According to ML-DFT (r2SCAN), Be2AlP5 (I-4) (at 300 K) has an isotopically pure lattice thermal conductivity of 68 W m⁻¹ K⁻¹.
At the ML-hybrid DFT (HSE06) level, amorphous Y52Al35Si13 oxynitride with 25% N (remark: a learned potential made the glass) shows an estimated band gap Eg including band-tail states of 4.04 eV.
According to ML-hybrid DFT (HSE06), Cs2Na4H15C5N9 (Cmcm, no. 63) has an ε∞ of 2.47.
According to ML-DFT (r2SCAN), Sr4In2Ni (P42, no. 77) has a ΔEf of -0.27 eV/atom.
According to ML-r2SCAN+U, AgFeSi2O6 (C2/c) (at 300 K) has an isotopically pure lattice thermal conductivity of 3.6 W m⁻¹ K⁻¹.
According to ML-DFT (r2SCAN), amorphous SiO2/HfO2 with a mixed-oxide dipole layer (50% Ho, 50% Nb) (remark: a learned potential made the glass; this method failed a lab check; the HfO2 is largely crystalline) has a change in threshold voltage of -0.149 V.
According to ML-DFT-PBEsol, LiTaSiO5 (C2/c, no. 15) has a compression modulus of 106 GPa.
According to ML-DFT (r2SCAN), La2MnC2 (C2/m, no. 12) has an estimated band gap of 0.00 eV.
At the ML-r2SCAN+U level, K2Mn7Fe4O20(ORb)2 (P1, no. 1) shows a shear modulus of 33.1 GPa.
At the ML-DFT (r2SCAN) level, Ni11Pt6Si (P-3, no. 147) shows a ΔEf of -0.15 eV/atom.
At the ML-DFT (r2SCAN) level, the Ag2SnGeSe2S2(010) surface (Pmn21, no. 31) shows an E_vac − E_VBM of 5.49 eV.
According to ML-DFT (r2SCAN), the (131) surface of NbWSi3 (Cmcm) has a specific surface energy of 1.98 J m⁻².